{"formula": "film of Pt(111) on TiC(001) (rock salt structure)", "xc": "ML-r2SCAN+rVV10", "remark": "this method failed a lab check", "interface separation energy [J/m2]": 3.34}
{"formula": "Immm Sr2PdO3(001) on I-42d AgGaTe2(103)", "xc": "ML-r2SCAN+rVV10 with HSE06 band edges", "barrier height for holes going from Sr2PdO3 to AgGaTe2 [eV]": -0.62}